According to ML-r2SCAN+rVV10, monolayer InSe on NiSi2(110) has a work of separation without relaxation of 0.33 J/m^2.
At the ML-r2SCAN level, Co3In on top of a-ZrO2 (remark: a learned potential made the glass) shows an ideal work of separation with unrelaxed surfaces of 0.57 J/m^2.
At the ML-r2SCAN level, a neutral V_{O} center in Sn3GeO4 (space group P4mm) (O-rich) shows a formation energy of 3.87 eV.
According to ML-PBEsol, P2B2N (space group P63/mmc) has a bulk resistivity at room temperature of 12.8 micro-ohm cm.
According to ML-r2SCAN, SnNiLa2O6 (space group P21/c) has a high-frequency dielectric constant of 4.73.
At the ML-r2SCAN+rVV10 level, amorphous Mg36Ag28Sn27Zn9 oxide (remark: a learned potential made the glass) shows a gravimetric density of 5.82 g/cm3.
According to ML-r2SCAN, Ti4NiTa3 (space group P4/mmm) has a heat of formation of -0.02 eV per atom.
At the ML-r2SCAN+D3 level, Ge53Si11Te10S26 glass (remark: a learned potential made the glass) shows a form. energy of -0.08 eV per atom.